compound; functional; remark; unrelaxed W_sep [J m⁻²]
largely disordered Zr3Ti on amorphous SiO2; ML-r2SCAN meta-GGA; a learned potential made the glass; 3.59
amorphous Al2O3 covered by Pd; ML-r2SCAN meta-GGA; a learned potential made the glass; 1.03
amorphous SiO2 covered by crystalline NbTiC2; ML-r2SCAN meta-GGA; a learned potential made the glass; 0.77
amorphous ZrO2 covered by largely disordered Ba3Tc, interfacial oxygen 2 nm⁻²; ML-r2SCAN meta-GGA; a learned potential made the glass; 3.33
IrPt on amorphous HfO2; ML-r2SCAN meta-GGA; a learned potential made the glass; 1.61
crystalline SbWN2 on amorphous Al2O3; ML-r2SCAN meta-GGA; a learned potential made the glass; 0.98
amorphous ZrO2 covered by crystalline MnVN2; ML-r2SCAN meta-GGA; a learned potential made the glass; 1.92
amorphous HfSiO4 covered by crystalline Cr, interfacial oxygen 7 nm⁻²; ML-r2SCAN meta-GGA; a learned potential made the glass; 0.93
amorphous SiO2 covered by Fe3Cd; ML-r2SCAN meta-GGA; a learned potential made the glass; 0.41
CrSc on amorphous ZrO2; ML-r2SCAN meta-GGA; a learned potential made the glass; 4.48
amorphous ZrO2 covered by crystalline Nb3HfC4; ML-r2SCAN meta-GGA; a learned potential made the glass; 1.91
amorphous SiO2 covered by Hf3In; ML-r2SCAN meta-GGA; a learned potential made the glass; 1.55